Estimates, from a fitted model

For each compound: ML-estimated shear wave velocity [km·s⁻¹]; ML-estimated formation enthalpy [eV/atom]; ML-estimated bulk modulus K [gigapascals]; ML-estimated Debye temperature [kelvins]
Br<sub>3</sub>Lu, 1.38 -2.1 17.7 136
Ti2BS (space group P63/mmc), 4.98 -1.2 163 650
Ca<sub>0.98</sub>Mn<sub>0.992</sub>Mg<sub>0.022</sub>Zn<sub>0.0002</sub>Fe<sub>0.0058</sub>C<sub>2</sub>O<sub>6</sub> (space group R-3c, #167), 3.44 -2.2 97 510
Sb4.48Te2.52Mo3, 2.59 -0.19 102 276
NdHfGeIr, 2.06 -1.0 130 242
Pt<sub>4</sub>Sb<sub>8.34</sub>Sn<sub>3.66</sub>, 2.14 -0.44 94 214
MnSbW, 2.44 0.02 137 300
EuSnPt, 1.84 -1.0 85 196